Properties predicted by machine learning for known or invented materials:

a-Ti–Si–Hf–Al–O (13.8 at.% Ti, 13.1 at.% Si, 5 at.% Hf, 1.7 at.% Al and 66.4 at.% O) was studied in ML-r2SCAN+rVV10 (remark: a learned potential made the glass), where its Young's modulus (Y) equals 91 GPa.

Within ML-r2SCAN+rVV10, amorphous La57Dy34Si9 oxide (remark: a learned potential made the glass) is found to have a Young's modulus (Y) of 86 GPa.

Within ML-r2SCAN+rVV10, a-Sn–Si–Zn–O (19.5 at.% Sn, 9.6 at.% Si, 6.4 at.% Zn and 64.5 at.% O) (remark: a learned potential made the glass) is found to have a Young's modulus (Y) of 100 GPa.

Within ML-r2SCAN+rVV10, a-Si–Hf–O–N (27.1 at.% Si, 12.8 at.% Hf, 21.1 at.% O and 39.1 at.% N) (remark: a learned potential made the glass) is found to have a Young's modulus (Y) of 169 GPa.

Within ML-r2SCAN+rVV10, a-Hf–Si–Y–O (17.7 at.% Hf, 8.7 at.% Si, 8.3 at.% Y and 65.3 at.% O) (remark: a learned potential made the glass) is found to have a Young's modulus (Y) of 117 GPa.

a-Si–Ge–B–O (18.4 at.% Si, 11.6 at.% Ge, 4.1 at.% B and 66 at.% O) was studied in ML-r2SCAN+rVV10 (remark: a learned potential made the glass), where its Young's modulus (Y) equals 52.4 GPa.

a-ZrAlNO (atomic ratio Zr:Al:N:O = 31:15:45:9, mass density 2.329 g cm⁻³) was studied in ML-r2SCAN+rVV10 (remark: a learned potential made the glass), where its Young's modulus (Y) equals 169 GPa.

Within ML-r2SCAN+rVV10, a-Si–Ba–B–O (25.7 at.% Si, 6.5 at.% Ba, 4 at.% B and 63.8 at.% O) (remark: a learned potential made the glass) is found to have a Young's modulus (Y) of 51.2 GPa.

a-Zn–In–Sn–O (23.4 at.% Zn, 13 at.% In, 6.9 at.% Sn and 56.7 at.% O) was studied in ML-r2SCAN+rVV10 (remark: a learned potential made the glass), where its Young's modulus (Y) equals 105 GPa.

amorphous Te69Zr20Si11 oxide was studied in ML-r2SCAN+rVV10 (remark: a learned potential made the glass), where its Young's modulus (Y) equals 52.8 GPa.

MoIrB metallic glass (atomic ratio Mo:Ir:B = 41:24:35, mass density 3.256 g cm⁻³) was studied in ML-r2SCAN+rVV10 (remark: a learned potential made the glass), where its Young's modulus (Y) equals 426 GPa.

a-Y–Ta–Zr–O (11.7 at.% Y, 11.4 at.% Ta, 10.4 at.% Zr and 66.6 at.% O) was studied in ML-r2SCAN+rVV10 (remark: a learned potential made the glass), where its Young's modulus (Y) equals 117 GPa.

Within ML-r2SCAN+rVV10, a-Ge–Ga–O (27.6 at.% Ge, 6.9 at.% Ga and 65.5 at.% O) (remark: a learned potential made the glass) is found to have a Young's modulus (Y) of 48.6 GPa.

Within ML-r2SCAN+rVV10, a-InGeTe (atomic ratio In:Ge:Te = 9:26:65) (remark: a learned potential made the glass) is found to have a Young's modulus (Y) of 23.6 GPa.

Within ML-r2SCAN+rVV10, amorphous Ge27Si66Se7 (remark: a learned potential made the glass) is found to have a Young's modulus (Y) of 92 GPa.

a-Si–Zr–O–N (33.3 at.% Si, 6.8 at.% Zr, 19.2 at.% O and 40.7 at.% N) was studied in ML-r2SCAN+rVV10 (remark: a learned potential made the glass), where its Young's modulus (Y) equals 179 GPa.